Properties predicted by machine learning (not calculations):

ML-r2SCAN meta-GGA gives MgZn2Ge6P6Pt7 (#64) a plasma frequency of 1.77 eV.
ML-r2SCAN meta-GGA predicts that SrPtZnAl (R3m) has a plasma frequency of 5.20 eV.
ML-r2SCAN meta-GGA predicts that YZr2Se (#129) has a plasma frequency of 3.09 eV.
ML-r2SCAN meta-GGA gives Ni3In2Se2 (R-3m) a plasma frequency of 3.12 eV.
ML-r2SCAN meta-GGA predicts that Ta4CrSn3 (#123) has a plasma frequency of 3.49 eV.
ML-r2SCAN meta-GGA predicts that TbFeAl2 (#63) has a plasma frequency of 3.19 eV.
ML-r2SCAN meta-GGA gives VFe2Ir (#123) a plasma frequency of 4.96 eV.
ML-r2SCAN meta-GGA gives Ti3Tc2In (#123) a plasma frequency of 3.48 eV.
ML-r2SCAN meta-GGA predicts that Hf2PdGe2 (#12) has a plasma frequency of 2.75 eV.
ML-r2SCAN meta-GGA gives TaMnSn (#216) a plasma frequency of 2.51 eV.
ML-r2SCAN meta-GGA predicts that NiBSb2 (#2) has a plasma frequency of 3.97 eV.
ML-r2SCAN meta-GGA predicts that MnCuPd2Pt5 (#187) has a plasma frequency of 4.73 eV.
ML-r2SCAN meta-GGA gives CaMnNi9Ir (#8) a plasma frequency of 3.17 eV.
ML-r2SCAN meta-GGA gives RhPd3Al2 (P-3m1) a plasma frequency of 4.39 eV.
ML-r2SCAN meta-GGA predicts that LiZn2Ni2Pd3 (#71) has a plasma frequency of 4.55 eV.
ML-r2SCAN meta-GGA predicts that ThMn2Ga2 (#139) has a plasma frequency of 2.30 eV.